Task: estimate the ML-r²SCAN+rVV10 with HSE06 band edges result for 1L-phosphorene supported on AuAl₂(111) (remark: this method failed a lab check).
Answer: Schottky barrier height for electrons 0.42 eV

Q: What does ML-DFT-r2SCAN give for La5 Rh3 Se2 (P3̄m1, no. 164)?
A: The predicted band gap is 0.00 eV.

Q: What does ML-r²SCAN+rVV10 give for a Sc(0001)/Al₂O₃(011̄2) (corundum type) stack (remark: this method failed a lab check)?
A: The work of separation W_sep is 2.21 J/m^2.

Task: estimate the ML-r²SCAN with hybrid band edges result for an amorphous Bi₂Ti₂O₇ gate dielectric on GaN (remark: a learned potential made the glass; this method failed a lab check).
Answer: conduction band offset (CBO, Bi₂Ti₂O₇ minus GaN) 0.59 eV

Task: estimate the ML-DFT-r2SCAN result for Cu3 K3 P2 (R3̄m, no. 166).
Answer: lattice contribution to the thermal conductivity at 300 K (directional average, single isotope per element, r2SCAN + BTE) 1.10 W m⁻¹ K⁻¹

Q: What does ML-DFT-r2SCAN give for the Al–In antisite pair in Al1 F4 In1 (C2/c, no. 15) (charge: 0)?
A: The ΔE for site exchange of a nearby atom pair is 2.91 eV.

Task: estimate the ML-r²SCAN+U result for a neutral missing oxygen atom (v_O) in Cd1 Fe2 Ge4 O12 (C2, no. 5) (at the O-rich extreme).
Answer: formation energy E_f 3.22 eV

Task: estimate the ML-DFT-r2SCAN result for As2 O8 Rb1 Sb1 (P3̄, no. 147).
Answer: effective mass of holes 4.3 m₀

Q: What does ML-r²SCAN+rVV10 give for amorphous Te82Nb12W6 oxide (remark: a learned potential made the glass)?
A: The density is 5.57 g/cc.

Task: estimate the ML-DFT-r2SCAN result for Cu2CrS4 (R3m).
Answer: resistivity ρ at 300 K 92 μΩ·cm

Task: estimate the ML-r²SCAN+rVV10 result for amorphous Sb52Te22Se19S7 (remark: a learned potential made the glass).
Answer: ΔE_form -0.04 eV/atom

Q: What does ML-DFT-HSE06 give for the (010) surface plane of B2 Mn1 O4 (C2/c, no. 15) (from the bulk band edges)?
A: The ionization potential is 6.68 eV.

Q: What does ML-DFT-r2SCAN give for Na1 O2 Sm1 (I4₁/amd, no. 141)?
A: The effective mass of holes is 1.50 m₀.

Q: What does ML-DFT-r2SCAN give for SrIn (I4/mmm) (remark: without LO-TO splitting)?
A: The ω_max(Γ) is 138 cm-1.

Task: estimate the ML-r²SCAN+rVV10 result for Au1 I4 In1 (I4̄, no. 82).
Answer: electron effective mass 0.36 m₀

Q: What does ML-r²SCAN+rVV10, quasi-harmonic to first order give for Ge3 Se8 Sn1 (P3̄m1, no. 164)?
A: The αV/3 at 300 K (r2SCAN) is 12.0 ppm/°C.